ML estimates (not first-principles results)

[ML-r²SCAN+rVV10] a-GeSbSe (atomic ratio Ge:Sb:Se = 26:27:47) (remark: a learned potential made the glass): modulus of elasticity in tension = 25.4 GPa
[ML-DFT (r2SCAN)] β-Rb2C2O4 (remark: without LO-TO splitting): maximum zone-center phonon frequency (no LO-TO splitting) = 1648 cm^-1
[ML-r²SCAN+rVV10] bilayer of HfTe2 (remark: this method failed a lab check): energy per unit area required to separate the layers = 0.310 J/m²
[ML-DFT (r2SCAN)] Zr (P63/mmc), dilute Pd solute: E_sol relative to the pure solute element = -0.47 eV